# Estimates from a network trained on simulations for real and hypothetical materials (not simulated directly)

Q: What does ML-r²SCAN with HSE06's shift give for amorphous La₀.₅₇Ca₀.₄₃O₁.₂₈ (remark: a learned potential made the glass; this method failed a lab check)?
A: The predicted Tauc gap is 4.64 eV.

Q: What does ML-r²SCAN with HSE06's shift give for amorphous Ge11S58Te31 (remark: a learned potential made the glass; this method failed a lab check)?
A: The predicted Tauc gap is 1.08 eV.

Task: estimate the ML-r²SCAN with HSE06's shift result for amorphous Ga₀.₇₈Se₀.₁₆Si₀.₀₆ (remark: a learned potential made the glass; this method failed a lab check).
Answer: predicted Tauc gap 0.92 eV

Task: estimate the ML-r²SCAN with HSE06's shift result for amorphous boron germanium zirconium oxynitride (Ge/(B+Ge+Zr) = 0.25, Zr/(B+Ge+Zr) = 0.09, N/(N+O) = 0.5) (remark: a learned potential made the glass; this method failed a lab check).
Answer: predicted Tauc gap 3.83 eV